Machine-learning estimates, not calculations

Q: What does surrogate r2SCAN+rVV10 give for P4/nmm PrSF(001) on Fm-3m K2O(111)?
A: The interfacial work of separation is 0.4 J/m².

Task: estimate the surrogate r2SCAN+rVV10 result for BaZnOS(010) (Cmcm) on InP(100) (F-43m).
Answer: interfacial work of separation 0.5 J/m²

Q: What does surrogate r2SCAN+rVV10 give for a film of AgMg(110) on fluorite-type CeO2(110) (remark: this method failed a lab check: a work of adhesion's change between two substrates)?
A: The interfacial work of separation is 1.6 J/m².

Q: What does surrogate r2SCAN+rVV10 give for MgB2(10-11) (P6/mmm) on ZrTe(10-10) (P-6m2)?
A: The interfacial work of separation is 0.7 J/m².